Machine-learning estimates for real and hypothetical materials (not calculations).

formula & space group & case & functional & result \\
\hline
Ni$_3$Se$_4$Tl$_2$ & Fmmm & V$_{\mathrm{Ni}}^{×}$, Ni-rich & ML-r²SCAN+rVV10 & formation energy E$_f$ 0.87 eV \\
Mn$_3$NRh & P4$_2$/mnm & - & ML-GGA-PBEsol & electrical resistivity at 300 K 59 μΩ·cm \\